README: all listed values are machine-learned estimates of what the stated method would give and should not be cited as calculations or measurements. Some random noise has been added.

The value we adopt for the ML-estimated r²SCAN+rVV10 separation energy per unit area (after relaxation, impurity kept on the side that minimizes the energy) of the RuAl(110)/CrB-structured TaB(111) interface with a sheet density of 1.4e15 Zr atoms per cm² (remark: this method has passed no lab check, and failed one on pairs that react) is 3.9 J/m^2.
Entry for an overlayer of Sb(0001) on monazite-structured LaPO4(010) with C at a dose of 7.0e14 cm^-2 at the buried interface (remark: this method failed a lab check: a work of adhesion's change between two substrates): ML-estimated r²SCAN+rVV10 work of separation (relaxed, with the impurity staying on whichever surface gives the lower energy) = about 0.21 J/m^2.
The ML-estimated r²SCAN+rVV10 number for the work of separation (relaxed, with the impurity staying on whichever surface gives the lower energy) of the Sc(0001)/sinoite-structured Si2N2O(110) junction incorporating 7.9 atoms of Zr per square nanometre (remark: this method failed its lab check) is about 2.77 J/m^2.
Within ML-estimated r²SCAN+rVV10, the relaxed interfacial work of separation for Cu(111) on X1 oxyorthosilicate-structured La2SiO5(100) with 6.7e14 atoms/cm² of S trapped beneath the film (remark: this method failed a lab check: a work of adhesion's change between two substrates) comes to 0.7 J/m^2.
Going by ML-estimated r²SCAN+rVV10, the relaxed separation work (lower of the values for leaving the impurity on the film or on the substrate) for an overlayer of Ru(0001) on litharge-structured PbO(001) with F at 1/2 monolayer coverage at the buried interface (remark: this method failed a lab check: a work of adhesion's change between two substrates) should be 1.09 J/m^2.
With ML-estimated r²SCAN+rVV10, the relaxed work of adhesion for an interface holding C at 2.1 atoms per nm² between Pd(111) and X2 oxyorthosilicate-structured Y2SiO5(001) (remark: this method failed a lab check: a work of adhesion's change between two substrates) is 1.2 J/m^2.
Method: ML-estimated r2SCAN meta-GGA; property: separation energy per unit area (after relaxation, impurity kept on the side that minimizes the energy); structure: the AgMg(110)/N-terminated ε-Fe2N-structured Ta2N(11-21) interface with a sheet density of 5.9e14 H atoms per cm² (remark: not checked against measurements); value: about 1.3 J/m^2.
The ML-estimated r²SCAN+rVV10 prediction for the relaxed work of separation (impurity left on the energetically preferred surface) of an overlayer of Bi(0001) on In2O3(110) (bixbyite type) with C at 0.38 monolayer coverage at the buried interface (remark: this method failed a lab check: a work of adhesion's change between two substrates) is 0.5 J/m^2.
The ML-estimated r2SCAN meta-GGA interfacial work of separation (both surfaces relaxed, impurity retained by the one that binds it more strongly) for rock salt-structured MgO(110) covered first with 3/4 ML of N and then with Ta(110) (remark: not checked against measurements) is about 1.4 J/m^2.
